Machine-learning estimates, not calculations

Calculations on Nb on Ga's site next to Sn on Ga's site in zinc-blende GaP in F-43m with ML-predicted DFT-HSE06 yield an association energy (isolated defects minus complex) for neutral defects of 0.54 eV.

With surrogate DFT-HSE06, we obtain for the fluorine-cobalt pair (F_i–Co_i) in baddeleyite-type HfO2 an association energy (isolated defects minus complex) for (Co_i-F_i)⁻ formed from Co_i⁰ + F_i⁻ of 0.32 eV.